None of the values below was calculated or measured; each is a machine-learned estimate of what the named method would yield. Some random noise has been added.

For the binding energy (positive if they attract) (between neutral defects) for the Mg$_\text{Ge}$-O$_\text{i}$ associate in diamond-cubic germanium (Fd$\bar{3}$m), the ML-predicted hybrid DFT (HSE06) value is 1.2 eV.
In ML-predicted hybrid DFT (HSE06), the binding energy E_b (neutral pair from neutral constituents, > 0 is attractive) associated with Cl_i-Al_Ge in diamond-cubic Ge (Fd-3m) is about 0.9 eV.
Result for interstitial C bound to a cluster of two Al substituted next to a vacancy in silicon, ML-predicted hybrid DFT (HSE06) level, sequential binding energy (energy with which the preformed neutral cluster holds one further neutral interstitial): 5.3 eV.
Within the ML-predicted hybrid DFT (HSE06) approximation, the association energy for neutral defects (positive means attraction) for vanadium on Ge's site next to interstitial Nb in diamond-cubic Ge (Fd-3m) takes the value 2.1 eV.
Checked the ML-predicted hybrid DFT (HSE06) complex binding energy (positive if bound) for neutral defects for the Co–W complex (Co_i–W_Ge) in diamond-cubic Ge and got 1.61 eV.
Modelling the Na interstitial added to a cluster of two Zn substituted next to a vacancy in Ge (remark: all defects neutral) with ML-predicted hybrid DFT (HSE06), one finds that the incremental interstitial binding energy is 2.0 eV.
For the Co-Sr pair (CoSi–SrSi) in diamond cubic elemental silicon, the ML-predicted hybrid DFT (HSE06) binding energy (positive if they attract) (between neutral defects) is about 1.6 eV.
Entry for a substitutional Sc dopant adjacent to a substitutional F dopant in silicon-I: ML-predicted hybrid DFT (HSE06) binding energy for neutral defects (positive means attraction) = 3.81 eV.
The ML-predicted hybrid DFT (HSE06) value of the interstitial detachment energy (cost of moving the added interstitial far from the cluster, all species neutral) for Mo at an interstitial site attached to a vacancy with one S on neighbouring lattice sites in diamond-cubic Ge (Fd-3m) is 2.9 eV.
According to ML-predicted hybrid DFT (HSE06), the binding energy (positive if they attract) (between neutral defects) for Bi on Si's site next to interstitial Co in diamond cubic Si (Fd-3m) equals 0.3 eV.
The ML-predicted hybrid DFT (HSE06) number for the pair binding energy for neutral defects (positive means attraction) of an Al–Zn defect pair (Al_Ge–Zn_i) in zinc blende SiGe (F-43m, ordered alloy phase) is 1.5 eV.
The ML-predicted hybrid DFT (HSE06) functional places the pairing energy (positive means attraction) for neutral pair from neutral constituents for the complex formed by a substitutional Cd dopant and a substitutional Cl dopant in Si at 2.7 eV.
This section concerns the Nb interstitial added to the vacancy-centred SeV cluster in diamond-cubic Ge (Fd-3m) (remark: all defects neutral), whose interstitial trapping energy in ML-predicted hybrid DFT (HSE06) is 2.92 eV.
The table lists the ML-predicted hybrid DFT (HSE06) Eb (neutral defects, positive means attraction) for interstitial Pd next to interstitial Sc in diamond cubic Si (Fd-3m) as about 1.5 eV.
Estimated interstitial trapping energy (energy before capture minus energy after, neutral charge states throughout) for an interstitial Al atom bound to the vacancy-dopant cluster CV in germanium (ML-predicted hybrid DFT (HSE06)): 6.3 eV.
At the ML-predicted hybrid DFT (HSE06) level, the interstitial detachment energy (cost of moving the added interstitial far from the cluster, all species neutral) for a single Au interstitial bound to a monovacancy with two Al substituted in its first shell in Si-I is 4.8 eV.
Result for Nb on Ge's site next to interstitial vanadium in diamond-cubic Ge (Fd-3m), ML-predicted hybrid DFT (HSE06) level, binding energy (positive if they attract) (between neutral defects): about 2.17 eV.
This section concerns Hf_i-Zr_i in zinc-blende GeSi (F-43m, ordered alloy structure), whose pairing energy (> 0 is attractive) for neutral pair from neutral constituents in ML-predicted hybrid DFT (HSE06) is 1.4 eV.
